Estimated by a model fitted to DFT

At the ML-HSE06 hybrid DFT level, As on Sn's site next to Si on O's site in α-SnO (P4/nmm) (remark: shallow levels aren't counted) shows a (3+/4+) CTL above the VBM of 0.18 eV.

At the ML-predicted HSE06 hybrid DFT level, a complex of a lithium atom occupying an indium lattice site and a magnesium atom occupying an indium lattice site in c-indium sesquioxide (remark: shallow levels aren't counted) shows a (3-/2-) CTL above the VBM of 1.99 eV.

At the estimated HSE06 hybrid DFT level, a complex of a niobium atom occupying a beryllium lattice site and a titanium atom occupying a beryllium lattice site in wurtzite beryllium monoxide (remark: shallow levels aren't counted) shows a (3+/4+) CTL above the VBM of 2.35 eV.

According to estimated HSE06 hybrid DFT, a complex of a chlorine atom occupying a phosphorus lattice site and a vacant phosphorus site in zinc-blende indium monophosphide (remark: shallow levels aren't counted) has a (+/3+) CTL above the VBM of 0.49 eV.

At the surrogate HSE06 hybrid DFT level, a vacancy of O next to interstitial Co in hexagonal La2O3 (P-3m1) (remark: shallow levels aren't counted) shows a (2+/3+) CTL above the VBM of 3.57 eV.

According to estimated HSE06 hybrid DFT, a complex of a chlorine atom occupying a silicon lattice site and copper at an interstitial site in 4H-carborundum (P6<sub>3</sub>mc) (remark: shallow levels aren't counted) has a (+/2+) CTL above the VBM of 1.53 eV.

According to estimated HSE06 hybrid DFT, As on W's site next to interstitial Ni in 2H-WSe2 (P63/mmc) (remark: shallow levels aren't counted) has a (0/+) CTL above the VBM of 0.01 eV.

According to ML-predicted HSE06 hybrid DFT, a complex of a carbon atom occupying an oxygen lattice site and a selenium atom occupying an oxygen lattice site in β-gallia (C2/m) (remark: shallow levels aren't counted) has a (4+/6+) CTL above the VBM of 0.94 eV.

According to ML-estimated HSE06 hybrid DFT, a complex of a calcium atom occupying an aluminum lattice site and a tantalum atom occupying an aluminum lattice site in wurtzite aluminium nitride (P6<sub>3</sub>mc) (remark: shallow levels aren't counted) has a (-/0) CTL above the VBM of 4.88 eV.

According to ML-estimated HSE06 hybrid DFT, a complex of a silicon atom occupying a lanthanum lattice site and a tantalum atom occupying a lanthanum lattice site in rhombohedral perovskite lanthanum aluminum oxide (remark: shallow levels aren't counted) has a (0/+) CTL above the VBM of 4.43 eV.

At the surrogate HSE06 hybrid DFT level, a complex of nitrogen at an interstitial site and sodium at an interstitial site in baddeleyite (zirconium oxide) (remark: shallow levels aren't counted) shows a (2+/3+) CTL above the VBM of 1.83 eV.

According to ML-predicted HSE06 hybrid DFT, a complex of a sulfur atom occupying an oxygen lattice site and a selenium atom occupying an oxygen lattice site in ordered Hf<sub>0.5</sub>Zr<sub>0.5</sub>O<sub>2</sub> (Pc) (modeled as an ordered alloy) (remark: shallow levels aren't counted) has a (2-/0) CTL above the VBM of 5.36 eV.

According to estimated HSE06 hybrid DFT, a complex of a sodium atom occupying a silicon lattice site and sodium at an interstitial site in alpha-quartz silicon(IV) oxide (remark: shallow levels aren't counted) has a (+/2+) CTL above the VBM of 0.43 eV.

According to ML-predicted HSE06 hybrid DFT, a complex of an iron atom occupying an aluminum lattice site and manganese at an interstitial site in sapphire (aluminium oxide) (remark: shallow levels aren't counted) has a (3+/4+) CTL above the VBM of 0.45 eV.

According to ML-predicted HSE06 hybrid DFT, Be on Hf's site next to interstitial vanadium (V, which isn't a vacancy) in monoclinic HfO2 (P21/c) (remark: shallow levels aren't counted) has a (+/3+) CTL above the VBM of 0.64 eV.

According to ML-predicted HSE06 hybrid DFT, Nb on Zn's site next to interstitial Cu in wurtzite ZnO (P63mc) (remark: shallow levels aren't counted) has a (+/2+) CTL above the VBM of 2.4 eV.

According to ML-HSE06 hybrid DFT, a complex of substitutional gold and chlorine at an interstitial site in elemental silicon-I (remark: shallow levels aren't counted) has a (-/0) CTL above the VBM of 0.88 eV.

At the ML-predicted HSE06 hybrid DFT level, a complex of a carbon atom occupying a nitrogen lattice site and chromium at an interstitial site in β-trisilicon tetranitride (P6<sub>3</sub>/m) (remark: shallow levels aren't counted) shows a (+/2+) CTL above the VBM of 1.16 eV.

According to surrogate HSE06 hybrid DFT, a complex of a hafnium atom occupying a titanium lattice site and a selenium atom occupying an oxygen lattice site in rutile (titanium(IV) oxide) (remark: shallow levels aren't counted) has a (0/2+) CTL above the VBM of 1.23 eV.

At the ML-estimated HSE06 hybrid DFT level, H on C's site next to interstitial Na in C (Fd-3m) (remark: shallow levels aren't counted) shows a (2-/0) CTL above the VBM of 2.94 eV.

According to surrogate HSE06 hybrid DFT, a complex of a tin atom occupying a gallium lattice site and lithium at an interstitial site in cubic gallium monoarsenide (remark: shallow levels aren't counted) has a (0/2+) CTL above the VBM of 1.21 eV.

According to ML-HSE06 hybrid DFT, a complex of a rhenium atom occupying a hafnium lattice site and a scandium atom occupying a silicon lattice site in hafnon (hafnium(IV) silicate) (remark: shallow levels aren't counted) has a (2-/-) CTL above the VBM of 5.64 eV.

At the estimated HSE06 hybrid DFT level, a complex of substitutional antimony and lithium at an interstitial site in diamond-cubic germanium (remark: shallow levels aren't counted) shows a (0/2+) CTL above the VBM of 0.64 eV.

According to ML-HSE06 hybrid DFT, a complex of a strontium atom occupying a gallium lattice site and an yttrium atom occupying a gallium lattice site in hexagonal gallium mononitride (remark: shallow levels aren't counted) has a (-/0) CTL above the VBM of 0.71 eV.

At the ML-estimated HSE06 hybrid DFT level, a complex of a carbon atom occupying an oxygen lattice site and a gallium atom occupying a cerium lattice site in ceria (cerium(IV) oxide) (remark: shallow levels aren't counted) shows a (2-/-) CTL above the VBM of 2.87 eV.

At the ML-estimated HSE06 hybrid DFT level, Cd on Y's site next to S on O's site in cubic Y2O3 (Ia-3) (remark: shallow levels aren't counted) shows a (3-/-) CTL above the VBM of 5.45 eV.

According to ML-predicted HSE06 hybrid DFT, a complex of a bromine atom occupying a sulfur lattice site and a chlorine atom occupying a sulfur lattice site in 2H-molybdenum(IV) sulfide (P6<sub>3</sub>/mmc) (remark: shallow levels aren't counted) has a (0/+) CTL above the VBM of 1.38 eV.

At the surrogate HSE06 hybrid DFT level, Ni on W's site next to Sn on W's site in 2H-WS2 (P63/mmc) (remark: shallow levels aren't counted) shows a (3-/2-) CTL above the VBM of 1.38 eV.

At the ML-predicted HSE06 hybrid DFT level, a complex of a molybdenum atom occupying a germanium lattice site and a vacant germanium site in rutile germanium oxide (P4<sub>2</sub>/mnm) (remark: shallow levels aren't counted) shows a (+/2+) CTL above the VBM of 0.49 eV.

At the estimated HSE06 hybrid DFT level, F on As's site next to P on As's site in cubic BAs (F-43m) (remark: shallow levels aren't counted) shows a (-/0) CTL above the VBM of 1.39 eV.

At the ML-estimated HSE06 hybrid DFT level, Ge on Sc's site next to Zn on Sc's site in cubic Sc2O3 (Ia-3) (remark: shallow levels aren't counted) shows a (2-/0) CTL above the VBM of 4.21 eV.

According to ML-predicted HSE06 hybrid DFT, Zr on B's site next to interstitial Fe in BN (F-43m) (remark: shallow levels aren't counted) has a (-/0) CTL above the VBM of 4.97 eV.